Estimates, from a fitted model

For each compound: ML-estimated refraction index; ML-estimated volume per atom [Å³]
TlLa5O8 = 2.11, 17.4
NaFeHSeO<sub>5</sub> = 1.83, 11.8
SbP<sub>3</sub>S<sub>4</sub>F<sub>6</sub> = 1.87, 20
SrZn(SiO<sub>3</sub>)<sub>2</sub> = 1.72, 11.9
barium hexafluoroantimonate = 1.41, 15.0
Mg<sub>0.063</sub>Zr<sub>0.063</sub>Al<sub>0.6992</sub>Ga<sub>0.1748</sub>N = 2.19, 11.0
ordered InTe<sub>2.5</sub>S<sub>6.5</sub> = 3.04, 26
NaNd(WO<sub>4</sub>)<sub>2</sub> = 2.02, 13.2